Surrogate-model predictions

YMg(100) (Pm-3m) grown on CoGe(110) (C2/m) | estimated r²SCAN+rVV10 | work per unit area to separate the interface into two free surfaces: 3.2 J m-2